1. monoclinic BaSrH2O3 [Pm]: ML-DFT-r2SCAN hole effective mass 3.0 mₑ
2. amorphous La96Hf4 oxynitride with 43% N: ML-DFT-r2SCAN (remark: a learned potential made the glass) static relative permittivity ε_r 28